## Ca6LaGaFe5Cu in I4/mmm, #139
ML-r²SCAN results
transverse contraction ratio: 0.270

## ordered Ca0.5Sr0.5GaO3 in P4/mmm, #123
ML-r2SCAN+U results
transverse contraction ratio: 0.301

## Si2Cu2Ba in P4/mbm, #127
ML-r²SCAN results
transverse contraction ratio: 0.278

## Ti2AsAl3 in Cmmm, #65
ML-r²SCAN results
transverse contraction ratio: 0.224

## NbVFe4Mo2 intermetallic in Cmmm, #65
ML-r²SCAN results
transverse contraction ratio: 0.319

## Rb5Rh2O9(O2) in C2/c, #15
ML-r²SCAN results
transverse contraction ratio: 0.304

## YbGe2 (ytterbium germanide) in P1, #1
ML-r²SCAN results
transverse contraction ratio: 0.253

## Sr2Pd4CuZn3 intermetallic in P-4m2, #115
ML-r²SCAN results
transverse contraction ratio: 0.359